Provenance: each value below was estimated by a machine-learned model emulating the named method, and none was calculated or measured. Some random noise has been added.

Question: For the Te_Ge substitutional defect at the plane of contact between Pd₅In₃ and Ge(100) (remark: an idealized interface), what is the energy of segregation (dopant at the optimal interface site minus dopant in the semiconductor) in surrogate r²SCAN? Answer: about -2.01 eV.
The surrogate HSE number for the pair binding energy (neutral defects, positive if bound) of interstitial Al next to interstitial O in 2H-MoS2 (P63/mmc) is 2.0 eV.
[surrogate r²SCAN] The segregation energy (final minus initial energy as the dopant leaves the semiconductor interior for the best interface site) for a substitutional C atom at the plane of contact between AuZn and Ge(100) (remark: an idealized interface) is -0.05 eV.
In this work, the work of separation after relaxation for HfO₂(001) (tetragonal zirconia structure) covered first with Cl at an areal density of 3.1 nm^-2 and then with Co(0001) (remark: this method failed a lab check: a work of adhesion's change between two substrates) at the surrogate r2SCAN+rVV10 level is 0.4 J m⁻².
For NiAl(110) on ZrSi(111) (FeB structure) with 13.0 atoms/nm² of Mn where the two meet (remark: this method has passed no lab check, and failed one on pairs that react), the impurity-modified work of separation at the surrogate r2SCAN+rVV10 level of theory is 3.80 J m⁻².
If you need the binding energy (positive if they attract) (between neutral defects) for a Ti dopant on a Sn site next to a Sb dopant on an O site in rutile stannic oxide (P4_2/mnm, No. 136), surrogate HSE gives -0.05 eV.
Surrogate r²SCAN | Pd(111) on RuO₂(110) (rutile structure) with 8.9 Cl atoms per square nanometre between them (remark: not checked against measurements) | relaxed separation work (lower of the values for leaving the impurity on the film or on the substrate) | 0.7 J m⁻²
In surrogate HSE, the binding energy (positive if they attract) (between neutral defects) associated with Sr on a lattice site next to Sn on a lattice site (SrSi–SnSi) in diamond cubic Si (Fd-3m, cubic) is 0.4 eV.
Applied to B-terminated NbB₂(0001) (aluminium diboride structure) coated with Au(001), with S at 4.0 atoms per nm² at the boundary (remark: this method has passed no lab check, and failed one on pairs that react), surrogate r2SCAN+rVV10 gives the relaxed work of separation (cost per unit area of detaching the film, with the impurity on the more favourable face) as about 1.3 J m⁻².
For a single Al atom replacing Si sitting between the PdGe film and the Si(100) surface (remark: an idealized interface), the segregation energy (minimum dopant energy over interface sites minus its energy within the semiconductor) expected from surrogate r²SCAN is -1.2 eV.
The entry for a monovacancy with two P and one N substituted in its first shell in diamond-cubic Ge (Fd-3m) (remark: all defects neutral) records the surrogate HSE total cluster binding energy as about 4.38 eV.
In the surrogate r²SCAN description of an interstitial Li atom placed at the TiSi (FeB type)-on-Ge(110) interface (remark: an idealized interface), the best-site segregation energy is -0.69 eV.
Going by surrogate HSE, the binding energy (positive if they attract) (between neutral defects) for Si on O's site next to interstitial Na in wurtzite ZnO (P63mc) should be about 1.08 eV.
Modelling a film of Pb(111) on B-terminated TaB₂(0001) (aluminium diboride structure) with C at a coverage of 1.29 ML at the interface (remark: not checked against measurements) with surrogate r²SCAN, one finds that the relaxed separation work is 0.2 J m⁻².
With exchange and correlation described by surrogate r²SCAN, the minimum segregation energy (interface minus semiconductor interior, at the most favourable site) for Sn at a site normally held by Si at the interface between NbGe₂ (CrSi2 type) and SiGe(110) (remark: an idealized interface) is about -0.5 eV.
The short answer is that the surrogate HSE complex binding energy (energy released on pairing) for neutral defects for S on Ge's site next to interstitial N in zinc-blende SiGe (F-43m, an ordered alloy) is about 2.16 eV.
